Estimates for ideal, clean interfaces

With ML-estimated r2SCAN+rVV10, we obtain for P6/mmm CoSn(20-21) on C2/m Pt3Si(110) a separation work of 3.03 J/m2.

Calculations on BaZnOS(011)/NaInSe2(01-12) with ML-estimated r2SCAN+rVV10 yield a separation work of 0.56 J/m2.

Calculations on Pnma ZrPtGe(001) on P-6m2 TaN(10-10) with ML-estimated r2SCAN+rVV10 yield a separation work of 1.91 J/m2.

Calculations on Pd(100)/Mo2B(001) with ML-estimated r2SCAN+rVV10 yield a separation work of 5.43 J/m2.

Calculations on t-HfO2(100)/ZnSe2(110) with ML-estimated r2SCAN+rVV10 yield a separation work of 0.92 J/m2.

With ML-estimated r2SCAN+rVV10, we obtain for Ir(111)/Co2B(101) a separation work of 5.29 J/m2.

With ML-estimated r2SCAN+rVV10, we obtain for I4/mmm TaNi2(001) on Pm-3m FeRh(110) a separation work of 4.01 J/m2.

Calculations on Mo(110)/SrF2(111) with ML-estimated r2SCAN+rVV10 (remark: this method failed a lab check: work of separation) yield a separation work of 0.58 J/m2.

With ML-estimated r2SCAN+rVV10, we obtain for Ti5Si3(0001)/cubic ZnS(111)B (remark: this method failed a lab check: work of separation) a separation work of 2.17 J/m2.

Calculations on NbRu(110)/Sr3P2O8(0001) with ML-estimated r2SCAN+rVV10 (remark: this method failed a lab check: work of separation) yield a separation work of 0.91 J/m2.

Calculations on NbIr3(100)/SmRh(100) with ML-estimated r2SCAN+rVV10 yield a separation work of 5.06 J/m2.

Calculations on LaZn5(10-10)/Ba2NF(10-14) with ML-estimated r2SCAN+rVV10 (remark: this method failed a lab check: work of separation) yield a separation work of 1.49 J/m2.